Surrogate-model predictions

When Na on Sn's site next to interstitial Li in romarchite (SnO) is calculated with ML-estimated HSE06, the binding energy (positive if they attract) (Na_Sn(-1) + Li_i(+1) → Na_Sn–Li_i(0)) is 0.4 eV.

We ran ML-HSE06 on Cl on the As sublattice adjacent to La occupying one Al site in zinc-blende AlAs and found that its binding energy, neutral complex from neutral partners is 0.77 eV.

When a Ga_i interstitial beside Ta replacing a Ga atom in wurtzite GaN is calculated with surrogate HSE06, the fixed-charge binding energy (q = 0) is 1.55 eV.

We ran ML-HSE06 on Ag on Ti's site next to Y on Ti's site in anatase TiO2 and found that its binding energy evaluated at the conduction band's bottom is -0.2 eV.